AgFeGeO4 (I-4) / ML-DFT-r2SCAN / r²SCAN energy gap without spin-orbit interaction 1.79 eV
Na2HgTe2 (I-42d), (102) surface / ML-r2SCAN+rVV10 / predicted surface band gap 0.96 eV
CoAuS2 (R-3m) / ML-DFT-r2SCAN / ε_ion 0.208
Li5TeS6 (C2/m) / ML-DFT-r2SCAN / ε2^inter(2 eV) 2.22
Li2TeOF4 (Cmcm) / ML-DFT-r2SCAN / predicted spin-orbit-corrected direct band-gap energy 5.65 eV
Pm-3m ZrIr3(110) on Fm-3m LiI(110) / ML-r2SCAN+rVV10 / interface dipole potential 0.72 eV
Sr2Zn3InGa4 (P-4m2) / ML-DFT-r2SCAN / Fermi-level density of states 0.313 per eV per atom
ScYRh4Ge4 (P4/mmm) / ML-DFT-r2SCAN / width of the energy range where the principal components of Re ε differ in sign 0.000 eV